Machine-learning estimates.

amorphous Cu67La25Ni8 / ML-DFT (r2SCAN) (remark: a learned potential made the glass; the modulus is about 15% above a fully relaxed glass's) / Young's modulus E 52.2 GPa
amorphous Sb27As19Si8Se46 / ML-r²SCAN+rVV10 (remark: a learned potential made the glass) / Young's modulus E 18.8 GPa
amorphous iron-cobalt-boron (37 at.% Fe, 32 at.% Co and 31 at.% B) / ML-DFT (r2SCAN) (remark: a learned potential made the glass; the modulus is about 15% above a fully relaxed glass's) / Young's modulus E 206 GPa
non-crystalline Ta18.8B13.6O67.5 / ML-r²SCAN+rVV10 (remark: a learned potential made the glass) / Young's modulus E 73 GPa